Q: What does ML-r2SCAN give for Sr5Ca3Pb5O16 (space group P1, #1) (remark: without LO-TO splitting)?
A: The highest Γ-point phonon frequency is 575 cm⁻¹.

Q: What does ML-r2SCAN+U give for Li2Ni3SbO8 (space group P21/c) (remark: without LO-TO splitting)?
A: The highest Γ-point phonon frequency is 705 cm⁻¹.